# Values estimated by a neural network for known or invented materials

Compound & Space group & Case & Functional & Remark & Result \\
\hline
AgCu2TaTe2S2 & P2, #3 & - & ML-r2SCAN & - & electron band mass 1.1 mₑ \\
InxGa1−xAs (x = 0.1875)/HgxMg1−xS (x = 0.3125) heterojunction on InAs(001) & - & - & ML-HSE06 + spin-orbit coupling & this method failed a lab check & band offset CBM(Hg0.3125Mg0.6875S) − CBM(In0.1875Ga0.8125As) 0.4 eV \\
MnCu3Si2WO13 & P21 & - & ML-r²SCAN+U and HSE06 & - & total (electronic + ionic) dielectric constant 10 \\
fresnoite (Ba2TiSi2O8) & - & - & ML-r²SCAN+U & - & electron band mass 7 mₑ \\
amorphous Ga2O3-doped HfO2 (24.2 mol% Ga2O3) & - & - & ML-r²SCAN+rVV10 & a learned potential made the glass & mass density ρm 8.0 g/cm3 \\
scheelite-type LiYF4(101) with an AgMg(110) overlayer & - & - & ML-r²SCAN+rVV10 & this method failed a lab check & ideal work of separation (W_sep) 0.6 J/m^2 \\
InGaH6Br6N2 & P-1 & (101) surface, from the bulk band edges & ML-r²SCAN+rVV10 & - & ionization potential (IP) 7.0 eV \\
Zr3Ta3As3C6N4 & P4/nmm, #129 & - & ML-r2SCAN & - & compression modulus 163 GPa \\